These calculated values have been blurred a little, so none is exact.

Approximate HSE06 puts the binding energy E$_{b}$ (energy cost of separating the pair) for p-type limit, E$_{F}$ = E$_{v}$ for Al on Zn's site next to F on O's site in wurtzite ZnO (P63mc) at -1.13 eV.
[approximate PBE0] The binding energy E$_{b}$ (energy cost of separating the pair) for ($\mathrm{N_{O}}$-$\mathrm{Zn_{Ga}}$)[−1] from $\mathrm{N_{O}}$[0] + $\mathrm{Zn_{Ga}}$[−1] for nitrogen substituting for oxygen paired with zinc substituting for gallium in monoclinic Ga$_{2}$O$_{3}$ is about 0.28 eV.
Turning to lithium substituting for gallium paired with nitrogen substituting for oxygen in monoclinic Ga$_{2}$O$_{3}$, the approximate HSE06 binding energy E$_{b}$ (energy cost of separating the pair) for ($\mathrm{Li_{Ga}}$-$\mathrm{N_{O}}$)[−2] from $\mathrm{Li_{Ga}}$[−2] + $\mathrm{N_{O}}$[0] amounts to about -0.4 eV.
If approximate r2SCAN is used for tin substituting for gallium paired with tungsten substituting for indium in ZnGaInO$_{4}$ (P2/m, ordered alloy phase) (remark: Sn_Ga–W_In(+2) can rearrange into a lower defect), the resulting binding energy E$_{b}$ (energy cost of separating the pair) for ($\mathrm{Sn_{Ga}}$-$\mathrm{W_{In}}$)[+2] from $\mathrm{Sn_{Ga}}$[+1] + $\mathrm{W_{In}}$[+1] is 0.0 eV.
The binding energy E$_{b}$ (energy cost of separating the pair) for ($\mathrm{Ge_{Si}}$-$\mathrm{F_{i}}$)[+1] from $\mathrm{Ge_{Si}}$[0] + $\mathrm{F_{i}}$[+1] obtained with approximate r2SCAN for germanium substituting for silicon paired with a fluorine interstitial defect in quartz (SiO$_{2}$) (P3$_{2}$21) (remark: Ge_Si–F_i(+1) can rearrange into a lower defect; Ge_Si–F_i can rearrange into a lower defect; F_i(+1) can rearrange into a lower defect; F_i can rearrange into a lower defect) is about 0.13 eV.
